B2H24C26Cl3O2 (P-1, triclinic) | ML-DFT-HSE06 | estimated minimum vertical gap between the valence and conduction bands 1.3 eV